Neural-network predictions (not simulated directly):

CeMn3V2Ga5Ni [Cmcm] by ML-r2SCAN => light transmittance τ_v of a 10 nm layer 23 %
Co2Mo11Rh6W5 [Cm] by ML-r2SCAN => elastic stiffness constant C44 139 GPa
Ce2Sn2O7 [Fd-3m] by ML-r2SCAN => total integrated IR intensity 9328 km/mol
InGaAs (In content 62.5%)/In0.3125Al0.1875Ga0.5As0.5Sb0.5 heterojunction on InAs0.5625P0.4375(001) by ML-HSE06+SOC => estimated bandgap of In0.3125Al0.1875Ga0.5As0.5Sb0.5 0.7 eV